ML estimates for known or invented materials:

compound	symmetry	case	functional	remark	result
BiHoNi	F-43m, cubic	-	ML-r²SCAN+rVV10	-	mean electron mass 0.58 electron masses
Bi2Pt3Sn(10-10) surface	P6_3/mmc, hexagonal	-	ML-r²SCAN	-	work function 4.28 eV
CuZn(110)/niobium pentoxide (110) (B-type pentoxide type) interface	-	-	ML-r²SCAN+rVV10	this method failed a lab check	work of separation 0.83 J/m²
crystalline TaWN2 on amorphous ZrO2	-	-	ML-r²SCAN	a learned potential made the glass	unrelaxed work of separation 1.37 J/m²
indium sulfide (001) with a Ti3AlC(100) overlayer	-	-	ML-r²SCAN+rVV10 with HSE06 band edges	this method failed a lab check	electron barrier 0.00 eV
Al0.5Ga0.5As0.25Sb0.75/InP on InP(110)	-	-	ML-HSE06 + SOC	this method failed a lab check	electron barrier from the first layer into the second -0.56 eV
Ag2Ba8Ga	C2/m, monoclinic	-	ML-r²SCAN	-	shear modulus 6.3 GPa
gold(111)/potassium bromide (110) (rock salt type) interface	-	-	ML-r²SCAN+rVV10 with HSE06 band edges	-	electron barrier 3.06 eV
Ti2Ta14WCr4B18	Cmmm	-	ML-r²SCAN	-	bulk modulus 293 GPa
MoS4W	P-3m1, trigonal	C at the S position	ML-r²SCAN+rVV10 with HSE06 band edges	further charges may be stable	transition level above valence band (0/-1) 0.42 eV
interface of lanthanum aluminate with NaSb0.5Ta0.5O3, (001) orientation, at the in-plane lattice constant of LaAlO3	-	-	an ML model of a dielectric-dependent hybrid + SOC	this method failed a lab check	electron barrier from the first layer into the second -0.55 eV
HgOs2Te4(100) surface	Fd-3m, cubic	-	ML-r²SCAN	-	ionization potential 4.64 eV
Ag2CdF7Sc	Imma, orthorhombic	neutral Ag vacancy defect, Ag-rich	ML-r²SCAN	-	defect formation energy 0.92 eV
ZnAl2VO6	C2/c	-	ML-r²SCAN+U	-	predicted band gap 1.46 eV
C3Ca2K2S9	Pnma, orthorhombic	-	ML-r²SCAN	without LO-TO splitting	top optical phonon 1016 cm⁻¹
Ru	P6_3/mmc, hexagonal	Pd in dilute solid solution	ML-r²SCAN	-	heat of solution from its element 0.72 eV